- intermetallic Ag₂Pt₉In [P4/mmm, tetragonal]: ML-r2SCAN states at the Fermi level 0.88 per eV per atom
- Ga2Ge2IrPd4 [Pmmm]: ML-r2SCAN interband ε2 (0.75 eV) 34.5
- Cl₂ITl₃ [P-3m1, trigonal]: ML-r2SCAN+rVV10 shifted to the HSE06 gap direct absorption at 589 nm 0.0 per μm
- Ca₂GdNbO₆ (calcium gadolinium niobium oxide) [I4/m, tetragonal]: ML-r2SCAN and HSE06 ionic permittivity 37.4
- MgCoO2 [Immm], at 300 K: ML-r2SCAN frequency below which heat is carried (50%) 85.8 cm-1
- Cs4CoTiO6 [Amm2]: ML-r2SCAN+U and HSE06 reflectance below the gap 0.081
- Ba(110)/YAlO₃(100) (orthorhombic perovskite type) interface: ML-r2SCAN+rVV10 spacing 2.10 Å
- Li₃NaO₄Si [P4₂, tetragonal]: ML-r2SCAN shifted to the HSE06 gap efficiency of an ideal solar cell 0.5 μm thick by direct absorption 0.0 %